Machine-learning estimates, not calculations

| Crystal | Symmetry | System | Functional | Result |
|---|---|---|---|---|
| ZrN | Fm-3m | Pd on Zr moving with a neighbouring V_Zr, rock-salt | estimated r2SCAN | activation energy for migration 3.07 eV |
| CdTe | - | -2 state of Cu substituting Cd and migrating via a Cd vacancy, zinc-blende | ML-r2SCAN | long-range migration barrier 1.4 eV |
| BeO | P63mc | B atom at an interstitial site in charge state +1, wurtzite | ML-predicted r2SCAN | activation energy for migration 1.15 eV |
| ZrO2 | P42/nmc | Ru on interstitial sites in charge state 0, tetragonal | surrogate HSE06 | hopping barrier for long-range diffusion 1.52 eV |
| LiTaO3 | - | interstitial Sn atom carrying total charge +4, rhombohedral | ML-predicted HSE06 | energy barrier for diffusion (excluding formation) 3.09 eV |
| AlAs | F-43m | Zr on interstitial sites in charge state +2, zinc-blende | surrogate r2SCAN | migration enthalpy 1.85 eV |
| TiC | Fm-3m | W_C bound to a nearest-neighbour C vacancy, rock-salt | ML-estimated r2SCAN | energy barrier for diffusion (excluding formation) 4.76 eV |
| WSe2 | P63/mmc | La(i), q = +3, bulk 2H | ML-estimated r2SCAN | rate-limiting migration barrier 1.71 eV |
| bixbyite Y2O3 | - | Cl on O moving with a neighbouring V_O in the +1 charge state | surrogate r2SCAN | diffusion barrier 2.83 eV |
| SiC | - | interstitial S atom carrying total charge -2, 4H | ML-r2SCAN | migration enthalpy 1.49 eV |
| Al2O3 | - | mobile interstitial Ru in charge state 0, θ-phase | ML-r2SCAN | kinetic barrier to long-range diffusion 0.66 eV |
| InGaAs2 | P-4m2 | Bi migration by the interstitial mechanism, ordered zinc-blende, charge +3 | surrogate r2SCAN | long-range migration barrier 1.2 eV |
| Y3Al5O12 | Ia-3d | 0 state of the interstitial Ge atom, garnet | ML-estimated r2SCAN | migration enthalpy 0.68 eV |
| Ga2O3 | - | Al in interstitial configuration with charge +1, β-phase | ML-r2SCAN | migration energy 1.26 eV |
| ZrSiO4 | I41/amd | O-site I with an adjacent O vacancy in charge state +1, zircon-type | ML-predicted r2SCAN | migration barrier 4.15 eV |
| rock-salt MgO | - | Se on O moving with a neighbouring V_O, q = 0 | ML-predicted HSE06 | migration barrier 4.92 eV |
| TaC | Fm-3m | Zn migration by the vacancy mechanism, rock-salt, on Ta's site, paired with a vacancy of Ta | estimated r2SCAN | kinetic barrier to long-range diffusion 4.35 eV |
| litharge-type SnO | - | Co on interstitial sites [+1] | surrogate r2SCAN | migration energy 0.76 eV |
| Sc2O3 | - | -5 state of Li(Sc) diffusing via V(Sc), bixbyite | estimated r2SCAN | energy barrier for diffusion (excluding formation) 2.04 eV |
| YOF | R-3m | interstitial Hf atoms with charge +2, rhombohedral | surrogate r2SCAN | kinetic barrier to long-range diffusion 2.14 eV |
| Co | - | vacancy-assisted S on Co sites (with V_Co), hcp | estimated r2SCAN | kinetic barrier to long-range diffusion 0.79 eV |
| WC-type TaN | - | Al on the N site paired with a N vacancy | ML-estimated r2SCAN | long-range migration barrier 5.13 eV |
| bixbyite In2O3 | - | O-site C with an adjacent O vacancy with charge 0 | estimated r2SCAN | long-range migration barrier 1.96 eV |
| HfO2 | P21/c | Lu migration by the interstitial mechanism, monoclinic, charge +3 | surrogate r2SCAN | long-range migration barrier 2.38 eV |